Estimates, from a fitted model

# ML-estimated enthalpy of formation from the elements [eV/atom]; ML-estimated bulk modulus K [GPa]; ML-estimated average volume per atom [Å³]; ML-estimated linear expansion coefficient [×10⁻⁶ K⁻¹]
K₃Na₂Hg₃As₂F₂₁ = -2.37, 36, 14.91, 27
K₂TbCl₅ = -2.48, 19, 28.4, 32
ScTeBr = -1.63, 24, 30.3, 17
EuCrS₄ = -1.28, 52, 20.5, 13
Br₃Sc = -1.99, 15, 30.5, 24
Mg₅CuO₆ = -2.71, 150, 9.36, 11
Gd₅Pt₃ = -1.00, 80, 24.4, 13
Al₃Cu = -0.13, 90, 15.41, 18
MnGePd2 = -0.50, 140, 14.69, 15
Mn₂PdCl₆ = -1.29, 22, 23.1, 18
Yb6Ge2P2 = -1.08, 65, 24.2, 14
K₀.₉Rb₀.₁F = -2.94, 31, 19.68, 33
ClO₃ = -0.12, 10, 15.25, 48
Ca₃Cr₃H₄O₁₄ = -2.03, 49, 12.40, 16
V₂Fe = -0.12, 200, 12.57, 8
Na3InF6 = -2.94, 42, 13.57, 27
Mg₀.₄₅Zn₀.₅₅O = -2.40, 130, 11.68, 5.9
LiBiW₂O₈ = -2.04, 90, 12.86, 10
Cr₃As₅ = -0.26, 110, 16.10, 13
NaZnBr₃ = -1.42, 15, 29.1, 31
ErNaI₄ = -1.52, 13, 40.0, 29
Ga3S = -0.38, 55, 19.63, 17
Cs₄HfTi₂FeF₁₈ = -3.44, 30, 17.19, 19
GePd₂F₇ = -1.96, 41, 13.46, 14
Pnma CaCeO3 = -3.56, 120, 14.60, 10
CdCl₆Ge = -1.18, 16, 25.9, 24
CaMn0.05Al0.95SiO4F = -3.53, 140, 10.70, 7.9
V₉Co = -0.09, 180, 13.45, 9
ErBrO = -3.28, 45, 20.0, 17
LaCa = -0.05, 23, 40.4, 16
HfPd2 = -0.82, 160, 16.59, 11
CsClO₂F₂ = -1.13, 11, 20.3, 50